Machine-learning estimates, not calculations

Crystal & Space group & Case & Method & Remark & Result \\
\hline
monoclinic HfO2 & P21/c & interstitial Mn atom with substitutional Al on the Hf site as its nearest neighbour & ML-HSE06 & - & binding energy (positive if they attract) (Al_Hf(-1) + Mn_i(+3) → Al_Hf–Mn_i(+2)) 2.07 eV \\
α-Al2O3 & R-3c & nearest-neighbour configuration of the Al monovacancy and a single K interstitial & estimated HSE06 & - & neutral binding energy 9.02 eV \\
alpha-quartz SiO2 & P3221 & N_O-O_i pair & ML-estimated HSE06 & shallow levels aren't counted & +1/0 level relative to the VBM 1.83 eV \\
4H-SiC & - & W in place of one C atom paired with a F_i interstitial & surrogate HSE06 & - & association energy for W_C(+2) + F_i(-1) → W_C–F_i(+1) 1.71 eV \\